These calculated values have been blurred a little, so none is exact

monoclinic HfO2, Ca in place of one Hf atom next to In at a Hf site by approximate HSE06 (remark: the host may rearrange around Ca_Hf–In_Hf(0); the host may rearrange around Ca_Hf–In_Hf(-1)) => transition level above valence band (0/-1) 0.66 eV
sapphire (Al2O3), C_Al-V_O pair by approximate HSE06 (remark: C_Al–v_O(-2) can rearrange into a lower defect; C_Al–v_O(-4) can rearrange into a lower defect; C_Al–v_O(-4) may not be converged; C_Al–v_O can rearrange into a lower defect; the host may rearrange around C_Al–v_O(-4)) => -2/-4 thermodynamic level (from VBM) 7.19 eV
4H-SiC, B on C's site next to a vacancy of Si by approximate HSE06 (remark: B_C–v_Si(0) can rearrange into a lower defect; B_C–v_Si(-1) can rearrange into a lower defect; B_C–v_Si can rearrange into a lower defect) => ε(0/-1) − E_V 1.52 eV
cubic Y2O3 in Ia-3, missing yttrium atom by approximate HSE06 (remark: the host may rearrange around v_Y(+1)) => +1/0 charge-state transition energy above the VBM 0.83 eV
HfZrO4 in Pc, Sr_Hf-V_O complex, an ordered alloy by approximate HSE06 => transition level above valence band (-2/-4) 5.42 eV
zinc-blende GaAs, Se on As's site next to interstitial H by approximate HSE06 => +2/0 ionization level above the VBM 0.31 eV